Estimated by a model fitted to DFT

P63/mmc Co(10-11) on I4/mmm NbGa3(001) by estimated r2SCAN+rVV10 -> work of separation 3.71 J/m²
hexagonal CrSb (0001) with a CsCl-type HoRh (111) overlayer by estimated r2SCAN+rVV10 -> work of separation 3.09 J/m²
Pnnm NiSb2(010) on Pm-3m ScRh3(100) by estimated r2SCAN+rVV10 -> work of separation 3.1 J/m²
cubic NaCl (110) with a cubic BaNbO₃ (100) overlayer by estimated r2SCAN+rVV10 (remark: this method failed a lab check: work of separation) -> work of separation 0.93 J/m²
tetragonal Ga₂AsP (100) [zincblende (110)] with a rhombohedral Bi (011̄2) overlayer by estimated r2SCAN+rVV10 (remark: this method failed a lab check: work of separation) -> work of separation 0.7 J/m²
pyroxene-type BiGaO₃ (100) with a bct In (001) overlayer by estimated r2SCAN+rVV10 (remark: this method failed a lab check: work of separation) -> work of separation 0.74 J/m²
tetragonal WSi₂ (001) with a B2 LiTl (110) overlayer by estimated r2SCAN+rVV10 -> work of separation 1.76 J/m²
D0a Cu₃Al (001) with a hexagonal Mo₂GaC (0001) overlayer by estimated r2SCAN+rVV10 -> work of separation 4.36 J/m²